All results below come from a machine-learned surrogate that estimates what the named method would give; none is a calculation or measurement. Some random noise has been added.

Note that the estimated HSE06 pairing energy (isolated neutral defects minus neutral pair, positive if bound) for InGaAs2 containing the Ag_In substitutional defect and substitutional Br on the As site as nearest neighbours is 1.55 eV.
What does estimated HSE06 give for the defect-pair binding energy (all species neutral, positive for attraction) of a complex of Hf occupying one Ti site and interstitial Mo at nearest-neighbour separation in rutile TiO2? 0.5 eV.
Question: For a single Ta interstitial as a nearest neighbour of one Sn atom in place of a host Ge atom in SiGe, what is the pairing energy (isolated neutral defects minus neutral pair, positive if bound) in estimated HSE06? Answer: 0.4 eV.
The estimated HSE06 data give the binding energy (separated minus paired, all defects neutral) for a defect pair in Si with the Hf interstitial next to substitutional Pd as 1.77 eV.
For Cr occupying one Ge site in the first coordination shell of C occupying one O site in rutile GeO2, we find the estimated HSE06 neutral complex binding energy to be about 1.1 eV.
The estimated r2SCAN value of the solute segregation energy (energy with the dopant at its preferred interface site less that with it in the semiconductor) for substitutional In on the Si site at the Si(110) face beneath a layer of Zr3Au (remark: an idealized interface) is about -1.62 eV.
Question: For the amorphous Ta0.7Ga0.3O2.2/Si(001) heterointerface hosting the Pt interstitial (remark: an idealized interface; a learned potential made the glass), what is the dopant segregation energy (positive if the dopant prefers the semiconductor interior to every interface site) in estimated r2SCAN? Answer: -1.5 eV.
The pair binding energy (energy of the isolated neutral defects minus that of the neutral pair) for a single Re atom replacing Si next to one vanadium atom in an interstitial position in SiGe (F-43m), according to estimated HSE06, is about 2.47 eV.
Note on one Co atom in an interstitial position at the interface between IrGa (relaxed from COD 1523837) and Si(110) (remark: an idealized interface): interface segregation energy (referenced to the dopant inside the semiconductor, negative if the best interface site attracts it) with estimated r2SCAN is -2.4 eV.
For an interstitial B atom paired with Be on the Si sublattice at nearest-neighbour distance in Si, the pair dissociation energy (energy needed to split the neutral pair into isolated neutral defects) expected from estimated HSE06 is 3.6 eV.
The estimated HSE06 functional places the binding energy (energy released when two neutral defects form a neutral pair) for substitutional Zr on the Si site directly beside Al at a site normally held by Ge in SiGe at 0.3 eV.
Going by estimated r2SCAN, the best-site segregation energy for one Mo atom in an interstitial position at the interface of amorphous La0.6Al0.4O1.5 on Ge(001) (remark: an idealized interface; a learned potential made the glass) should be -3.3 eV.
For quartz-type GeO2 containing one S atom in an interstitial position and one vanadium atom in an interstitial position as nearest neighbours, estimated HSE06 gives the binding energy (neutral pair relative to its separate neutral parts, positive if bound) as 4.1 eV.
